Estimates from a network trained on simulations for materials that may not exist.

Calculations on a germanium substitutional on phosphorus in rhombohedral Cs7RbP8 (space group R3) with ML-r2SCAN with HSE06 band edges (remark: further charges may be stable) yield a (0/−1) CTL above the VBM of 0.91 eV.